Surrogate-model predictions

Task: estimate the ML-predicted r2SCAN+rVV10 result for Pnnm CrB4(001) on P63/mmc Ti2GaC(0001).
Answer: work of separation 5.25 J/m²

Task: estimate the ML-predicted r2SCAN+rVV10 result for the monoclinic Ni3Sn4(001)/rutile IrO2(100) interface.
Answer: work of separation 2.18 J/m²

Task: estimate the ML-predicted r2SCAN+rVV10 result for the rutile RuO2(100)/hexagonal BeO(11-20) interface (remark: this method failed a lab check: work of separation).
Answer: work of separation 0.4 J/m²

Q: What does ML-predicted r2SCAN+rVV10 give for P63/mmc Hf(0001) on I41/amd HfSiO4(101) (remark: this method failed a lab check: work of separation)?
A: The work of separation is 1.92 J/m².

Q: What does ML-predicted r2SCAN+rVV10 give for the interface between In(101) and rutile-structured RuO2(100) (remark: this method has passed no lab check, and failed one on pairs that react)?
A: The work of separation is 1.64 J/m².

Q: What does ML-predicted r2SCAN+rVV10 give for I4/mmm TiAl3(101) on P212121 BaSiO3(001) (remark: this method failed a lab check: work of separation)?
A: The work of separation is 1.31 J/m².

Task: estimate the ML-predicted r2SCAN+rVV10 result for the tetragonal BaSrTi2O6(110) [perovskite (100)]/cubic SiGe(110) interface.
Answer: work of separation 1.39 J/m²

Q: What does ML-predicted r2SCAN+rVV10 give for Pmmn Ag3Sn(001) on R-3m NaHF2(11-20) (remark: this method failed a lab check: work of separation)?
A: The work of separation is 0.31 J/m².